Estimated by a model fitted to DFT

{"compound": "Cmc21 MoP2(010) on C2/m Nb2Se(100)", "method": "ML-r2SCAN+rVV10", "work of separation [J/m²]": 1.5}
{"compound": "orthorhombic HfSi2(021)/hexagonal Tm(10-10)", "method": "ML-r2SCAN+rVV10", "work of separation [J/m²]": 3.31}